ML-DFT-r2SCAN gives Ti4PdSi in P4/mcc a cohesive energy of 5.07 eV/atom.

ML-r2SCAN+rVV10 predicts that V2BS2 in R-3m has a cohesive energy of 5.44 eV/atom.

ML-r2SCAN+rVV10 predicts that KCuI2 in R-3m, no. 166 has a cohesive energy of 2.78 eV/atom.

ML-DFT-r2SCAN predicts that NbRhB3 in Cmcm, no. 63 has a cohesive energy of 6.68 eV/atom.

ML-r2SCAN+rVV10 predicts that Se16H16P2O3 in P-1 has a cohesive energy of 3.06 eV/atom.

ML-DFT-r2SCAN predicts that Na2WSe4 in P-3m1, no. 164 has a cohesive energy of 3.64 eV/atom.

ML-DFT-r2SCAN predicts that BaIr4Ge6 in I-42m, no. 121 has a cohesive energy of 5.32 eV/atom.

ML-r2SCAN+rVV10 gives Sr4Bi2Se in Cmce, no. 64 a cohesive energy of 3.62 eV/atom.

ML-r2SCAN+rVV10 gives KNaPbSiSe4 in C2/c, no. 15 a cohesive energy of 3.60 eV/atom.

ML-DFT-r2SCAN gives CaCrCuAs2 in Amm2, no. 38 a cohesive energy of 3.65 eV/atom.

ML-r2SCAN+rVV10 predicts that Cs2CaCdBi2 in P-4m2, no. 115 has a cohesive energy of 2.38 eV/atom.

ML-DFT-r2SCAN predicts that SrCa2Zn6 in P6/mmm, no. 191 has a cohesive energy of 1.89 eV/atom.

ML-DFT-r2SCAN predicts that Pt7Cu in Cmmm, no. 65 has a cohesive energy of 5.55 eV/atom.

ML-DFT-r2SCAN predicts that Y3Ta9Ti3N19 in Im-3m has a cohesive energy of 7.01 eV/atom.

ML-DFT-r2SCAN gives Nb12PtCu3 in Pmmm, no. 47 a cohesive energy of 6.00 eV/atom.

ML-DFT-r2SCAN gives CeCuPb2I7 in P-1, no. 2 a cohesive energy of 2.94 eV/atom.